Estimates, from a fitted model

# ML-estimated band gap [eV]
Mg1.99La0.01InPN4: 3.38
Na2NH: 2.53
BaEuSiTe4: 1.51
Ca4LuBiC2O11: 3.78
Dy$_2$Se$_3$: 1.82
In0.2Lu0.8GeCuS3.5: 2.08
Mg2NaO3: 5.60
KSbAs$_2$S$_6$: 2.08